# Neural-network predictions for materials that may not exist (not simulated directly)

* Ti7MnFe8Ir8O48 [P-3]: ML-r²SCAN+U shear elastic modulus 89 GPa
* monolayer MoS2–amorphous GaTaO4 interface: ML-r²SCAN with hybrid band edges (remark: a learned potential made the glass; this method failed a lab check) CBM of GaTaO4 relative to MoS2 1.38 eV
* InGaAs (In content 43.75%)–InGaP (In content 43.75%) heterointerface, strained to GaAs (001): ML-HSE06 + SOC (remark: this method failed a lab check) VBM of In0.4375Ga0.5625As relative to In0.4375Ga0.5625P 0.63 eV
* Cs2TlMn4 [Fddd], (011) surface plane: ML-DFT-r2SCAN surface formation energy 0.25 J/m^2
* CaLa3Fe [Pm-3m], (111) surface plane: ML-DFT-r2SCAN E_vac − EF 2.81 eV
* ScRhO3 [Pnma], (100) surface plane, from the bulk band edges: ML-DFT-r2SCAN ionization potential 5.04 eV
* cubic ZrC(100) on a cubic LaMg2(100) substrate: ML-r²SCAN+rVV10 (remark: this method failed a lab check) work of separation W_sep 1.83 J/m^2
* Be2In3Al2Ge2N9 [Pna21]: ML-DFT-r2SCAN estimated energy band gap 2.34 eV
* Eu2Hf3BiTeS4 [Pmm2]: ML-DFT-r2SCAN shear elastic modulus 39.0 GPa
* crystalline W3ZrC4 gate electrode on amorphous ZrO2, with 2 interfacial O atoms per nm²: ML-DFT-r2SCAN (remark: a learned potential made the glass) work per unit area to separate the interface without relaxation 3.59 J/m^2
* AlAu gate electrode on amorphous Al2O3: ML-DFT-r2SCAN (remark: a learned potential made the glass; this method failed a lab check) Φm,eff 4.04 eV
* β-Al0.75In0.25GaO3–β-(Al0.75Ga0.25)2O3 heterointerface, strained to β-Al0.25Ga1.75O3 (010): an ML model of a dielectric-dependent hybrid + SOC (remark: this method failed a lab check) CBM of β-Al1.5Ga0.5O3 relative to β-Al0.75In0.25GaO3 0.99 eV
* C18H12Cl3OP [P-1]: ML-DFT-r2SCAN κL (avg., isotopically pure, 300 K, r2SCAN-BTE) 1.20 W m⁻¹ K⁻¹
* Cd2CoAg4IBr9 [P-1]: ML-r²SCAN+U+rVV10 hole effective mass mh* 1.51 m_0
* LaIn2Fe3O9 [Cc]: ML-DFT-r2SCAN shear elastic modulus 68 GPa
* MgCdO2 [P-4m2], Mg migration by the vacancy mechanism, charge: 2, path: the easiest: ML-r²SCAN+rVV10 on a learned potential's paths migration barrier 1.76 eV